- Ga₄MgO₇ (P-1, no. 2), 300 K: ML-r2SCAN meta-GGA lattice thermal conductivity without isotope scattering 10.2 W/m·K